Estimated by a model fitted to DFT

1. cubic aluminium arsenide, As vacancy next to Ag at the Al position: ML-hybrid DFT (HSE06) binding energy of the complex (neutral defects, positive = bound) 2.73 eV